{"compound": "Cd2TiO4", "space_group": "Imma", "method": "ML-r²SCAN", "hole Frohlich coupling": 3.5}
{"compound": "LaCu2ScO4", "space_group": "P-3m1", "method": "ML-r²SCAN", "Debye temperature [K]": 334}